# Predictions of a model fitted to DFT for known or invented materials

Calculations on monoclinic Fe$_2$F$_3$ (C2/m) with ML-r2SCAN + SOC yield a spin-orbit-induced spin splitting in the conduction band of 0.0 meV.

Calculations on orthorhombic Mg$_2$MnPb$_3$O$_6$ (Aea2) with ML-r2SCAN + SOC yield a spin-orbit-induced spin splitting in the conduction band of 8.0 meV.

With ML-r2SCAN + SOC, we obtain for monoclinic K$_2$Ti$_3$Nb$_3$AsO$_{17}$ (P2$_1$/c) a spin-orbit-induced spin splitting in the conduction band of 0.0 meV.

With ML-r2SCAN + SOC, we obtain for cubic KYSn (F-43m) a spin-orbit-induced spin splitting in the conduction band of 0.0 meV.

Calculations on NaKMgSn (Amm2) with ML-r2SCAN + SOC yield a spin-orbit-induced spin splitting in the conduction band of 1.2 meV.

Calculations on SrScAgS2Se (Cmcm) with ML-r2SCAN + SOC yield a spin-orbit-induced spin splitting in the conduction band of 0.0 meV.

With ML-r2SCAN + SOC, we obtain for CsCaHCl2 (P4/nmm) a spin-orbit-induced spin splitting in the conduction band of 0.0 meV.

Calculations on orthorhombic calcium selenate (Cmce) with ML-r2SCAN + SOC yield a spin-orbit-induced spin splitting in the conduction band of 0.0 meV.

Calculations on triclinic Li$_5$W$_3$O$_{11}$(OH) (P-1) with ML-r2SCAN + SOC yield a spin-orbit-induced spin splitting in the conduction band of 0.0 meV.

Calculations on α-lithium amidoborane (LiBNH$_5$) with ML-r2SCAN + SOC yield a spin-orbit-induced spin splitting in the conduction band of 0.0 meV.

With ML-r2SCAN + SOC, we obtain for orthorhombic La$_3$Cu$_5$TeO$_{12}$ (C222) a spin-orbit-induced spin splitting in the conduction band of 0.4 meV.

With ML-r2SCAN + SOC, we obtain for monoclinic Li$_3$(PF$_6$)Cl$_2$ (C2/m) a spin-orbit-induced spin splitting in the conduction band of 0.0 meV.

Calculations on rhombohedral YAgSeTe (R-3m) with ML-r2SCAN + SOC yield a spin-orbit-induced spin splitting in the conduction band of 0.0 meV.

Calculations on orthorhombic MgAlF$_5$ (P2$_1$2$_1$2$_1$) with ML-r2SCAN + SOC yield a spin-orbit-induced spin splitting in the conduction band of 0.0 meV.

With ML-r2SCAN + SOC, we obtain for Cd2GeSe4 (R-3) a spin-orbit-induced spin splitting in the conduction band of 0.0 meV.

With ML-r2SCAN + SOC, we obtain for monoclinic NaAlBrCl$_3$ (C2/c) a spin-orbit-induced spin splitting in the conduction band of 0.0 meV.